Machine-learning estimates:

With ML-r2SCAN+rVV10, we obtain for the (110) facet of BaHgSnTe4 (Ama2) an ionisation energy of 5.55 eV.